# Estimates from a network trained on simulations for possibly hypothetical materials

ML-r2SCAN+rVV10 with HSE06 band edges run on RuAl(110) on top of Si3N4(10−10) (α-silicon nitride structure) finished: electron barrier height = 3.95 eV
ML-r2SCAN+rVV10 run on non-crystalline Si-Ba-B-O-N (cation ratio Si:Ba:B = 81:13:6, N/(N+O) = 0.15) (remark: a learned potential made the glass) finished: modulus of elasticity = 69 GPa
ML-r²SCAN run on V on GaSb(110) finished: specific interface energy γ_i = 0.65 J/m^2
ML-r2SCAN with HSE06's shift run on amorphous W40Bi37Hf23 oxide (remark: a learned potential made the glass; this method failed a lab check) finished: predicted band gap energy by the Tauc method = 3.84 eV